Machine-learning estimates, not calculations

formula, space group, system, method, result
polar orthorhombic HfO2, -, nearest-neighbor pair of Nb substituting for Hf and F substituting for O, ML-estimated HSE06, binding energy (positive if they attract) (between neutral defects) 1.42 eV
wurtzite GaN, P63mc, nearest-neighbour pair of an extra Co atom between lattice sites and a vacancy left by a missing N atom, ML-HSE06, fixed-charge binding energy (q = 0) 2.08 eV